Machine-learning estimates, not calculations

We ran surrogate r2SCAN+rVV10 on Cd(0001) [P63/mmc] on top of BN(0001) [P63/mmc] (remark: this method failed a lab check: work of separation) and found that its ideal work of separation (W_sep) is 0.4 J m-2.
We ran surrogate r2SCAN+rVV10 on Sn2S3(001) [Pnma] on top of GeSe(100) [Pnma] and found that its ideal work of separation (W_sep) is 0.3 J m-2.
We ran surrogate r2SCAN+rVV10 on ZrB12(100) [Fm-3m] on top of Na2HgO2(001) [I4/mmm] (remark: this method failed a lab check: work of separation) and found that its ideal work of separation (W_sep) is 0.9 J m-2.
We ran surrogate r2SCAN+rVV10 on Sc3InN(100) [Pm-3m] on top of TaN(11-20) [P-62m] and found that its ideal work of separation (W_sep) is 3.3 J m-2.
We ran surrogate r2SCAN+rVV10 on P6/mmm ZrB2(0001) on I-42d CuBS2(110) (remark: this method failed a lab check: work of separation) and found that its ideal work of separation (W_sep) is 2.7 J m-2.
We ran surrogate r2SCAN+rVV10 on Cu(100) [Fm-3m] on top of FeNi3(100) [Pm-3m] and found that its ideal work of separation (W_sep) is 4.7 J m-2.
When CaAg(010) [Cmcm] on top of NdPdBi(110) [F-43m] is calculated with surrogate r2SCAN+rVV10 (remark: this method failed a lab check: work of separation), the ideal work of separation (W_sep) is 1.4 J m-2.
We ran surrogate r2SCAN+rVV10 on TaGe2(10-10) [P6222] on top of HfRu(100) [Pm-3m] and found that its ideal work of separation (W_sep) is 4.2 J m-2.
We ran surrogate r2SCAN+rVV10 on Zr3Te(100) [I-4] on top of TaN(10-10) [P-6m2] and found that its ideal work of separation (W_sep) is 2.6 J m-2.
We ran surrogate r2SCAN+rVV10 on FeSn(20-21) [P6/mmm] on top of V(110) [Im-3m] and found that its ideal work of separation (W_sep) is 3.5 J m-2.
When TiC(100) [Fm-3m] on top of CoSi(100) [P213] is calculated with surrogate r2SCAN+rVV10, the ideal work of separation (W_sep) is 3.4 J m-2.
We ran surrogate r2SCAN+rVV10 on CoPt(100) [P4/mmm] on top of Mo3B2(110) [P4/mbm] and found that its ideal work of separation (W_sep) is 5 J m-2.
We ran surrogate r2SCAN+rVV10 on Pnma IrSi(101) on P6/mmm ScB2(10-11) and found that its ideal work of separation (W_sep) is 3.4 J m-2.
We ran surrogate r2SCAN+rVV10 on Fm-3m Ni(100) on Im-3m V(100) and found that its ideal work of separation (W_sep) is 4.8 J m-2.
When YCrO3(100) [Pnma] on top of Cu3VS4(110) [P-43m] is calculated with surrogate r2SCAN+rVV10, the ideal work of separation (W_sep) is 1.2 J m-2.
When GeTe(100) [Fm-3m] on top of BaCu2Se2(100) [Pnma] is calculated with surrogate r2SCAN+rVV10, the ideal work of separation (W_sep) is 0.8 J m-2.
We ran surrogate r2SCAN+rVV10 on I41/amd WB(001) on I41/amd HfSiO4(100) (remark: this method failed a lab check: work of separation) and found that its ideal work of separation (W_sep) is 1.2 J m-2.
We ran surrogate r2SCAN+rVV10 on C2/m Hf2Te(001) on P6/mmm LaGa2(0001) and found that its ideal work of separation (W_sep) is 1.5 J m-2.
We ran surrogate r2SCAN+rVV10 on V2AlC(0001) [P63/mmc] on top of CeO2(111) [Fm-3m] (remark: this method failed a lab check: work of separation) and found that its ideal work of separation (W_sep) is 3.4 J m-2.
When YPtSb(110) [F-43m] on top of BiPO4(10-10) [P3121] is calculated with surrogate r2SCAN+rVV10, the ideal work of separation (W_sep) is 1.6 J m-2.
We ran surrogate r2SCAN+rVV10 on NiSb(10-11) [P63/mmc] on top of NaBr(100) [Fm-3m] (remark: this method failed a lab check: work of separation) and found that its ideal work of separation (W_sep) is 0.6 J m-2.
We ran surrogate r2SCAN+rVV10 on Na(110) on LiF(001) (rock salt structure) (remark: this method failed a lab check: a work of adhesion's change between two substrates) and found that its separation work is 0.2 J m-2.
We ran surrogate r2SCAN+rVV10 on CuPd(110) on C(111) (diamond structure) (remark: this method failed its lab check) and found that its separation work is 1.8 J m-2.
When Cmcm Pd3Te2(021) on P-3m1 BaMg2P2(0001) is calculated with surrogate r2SCAN+rVV10 (remark: this method failed a lab check: work of separation), the ideal work of separation (W_sep) is 1.4 J m-2.